Estimated by a model fitted to DFT

According to ML-HSE06, W occupying one Hf site directly beside interstitial O in polar orthorhombic HfO2 has a fixed-charge binding energy for W_Hf(+2) + O_i(-2) → W_Hf–O_i(0) of 1.16 eV.

According to estimated HSE06, a single Sb atom replacing Si paired with a single Si vacancy at nearest-neighbour distance in 4H-SiC has a binding energy for Sb_Si(+1) + v_Si(-4) → Sb_Si–v_Si(-3) of 2.01 eV.

At the ML-HSE06 level, tin substituting for indium beside silicon at an oxygen site in bixbyite In2O3 shows a pair binding energy (Si_O(+4) + Sn_In(+1) → Si_O–Sn_In(+5)) of -0.89 eV.